Compound, Theory, Remark, Static dielectric constant
amorphous Pb18Si3S56Zr23, ML-DFT-r2SCAN, a learned potential made the glass, 22